Surrogate-model predictions

estimated HSE06 gives Sn on the Ga site beside B on the Ga site in β-Ga2O3 a binding energy of the +1 complex of 0.14 eV.

estimated HSE06 gives one Sr atom in place of a host In atom and the Sr_In substitutional defect side by side in bixbyite In2O3 [Ia-3] a neutral complex dissociation energy of 0.67 eV.

ML-HSE06 predicts that In at a Hf site beside Be replacing a Hf atom in monoclinic HfO2 [P21/c] has an energy released by the reaction Be_Hf(-2) + In_Hf(-1) → Be_Hf–In_Hf(-3) of -0.15 eV.

ML-HSE06 gives F on N's site next to a vacancy of N in wurtzite GaN a pair binding energy at total charge +1 of 0.74 eV.